hexagonal Ta$_{2}$PtGa$_{3}$ (No. 194)
functional: ML-r2SCAN
free-carrier plasma frequency: 3.2 eV

cubic VP$_{2}$Ru (No. 216)
functional: ML-r2SCAN
free-carrier plasma frequency: 3.9 eV

tetragonal Hf$_{4}$MoSb$_{5}$ (No. 123)
functional: ML-r2SCAN
free-carrier plasma frequency: 4.1 eV

rhombohedral ZrSiW$_{6}$N$_{10}$ (No. 160)
functional: ML-r2SCAN+rVV10
free-carrier plasma frequency: 1.6 eV

orthorhombic CoTi$_{2}$Al (No. 63)
functional: ML-r2SCAN, from the Fermi surface
mean intraband plasma frequency: 2.3 eV

rhombohedral Hf$_{9}$Th$_{6}$Ge$_{4}$As$_{3}$C$_{3}$ (No. 160)
functional: ML-r2SCAN
free-carrier plasma frequency: 2.3 eV

La5Te9S6 (Pmm2)
functional: ML-r2SCAN
free-carrier plasma frequency: 5.3 eV

ScBi2TeO8 (C2/m)
functional: ML-r2SCAN
free-carrier plasma frequency: 1.9 eV

triclinic La$_{3}$Y$_{9}$Cd$_{2}$P$_{4}$ (No. 2)
functional: ML-r2SCAN+rVV10
free-carrier plasma frequency: 1.4 eV

triclinic Pd$_{13}$Zn$_{2}$ (No. 2)
functional: ML-r2SCAN, from the Fermi surface
mean intraband plasma frequency: 4.0 eV

orthorhombic Zn$_{3}$CoNi$_{4}$PW (No. 62)
functional: ML-r2SCAN
free-carrier plasma frequency: 2.8 eV

CuAgTe2Ir5Pd8 (P4/mmm)
functional: ML-r2SCAN
free-carrier plasma frequency: 4.1 eV

orthorhombic K$_{2}$YIn$_{7}$ (No. 63)
functional: ML-r2SCAN
free-carrier plasma frequency: 2.8 eV

orthorhombic Sc$_{3}$IrAl$_{3}$Sb$_{2}$ (No. 35)
functional: ML-r2SCAN
free-carrier plasma frequency: 2.6 eV

tetragonal Mg$_{3}$AlIn$_{2}$ (No. 123)
functional: ML-r2SCAN
free-carrier plasma frequency: 8.9 eV

TiCo6As4 (P-6m2)
functional: ML-r2SCAN
free-carrier plasma frequency: 1.6 eV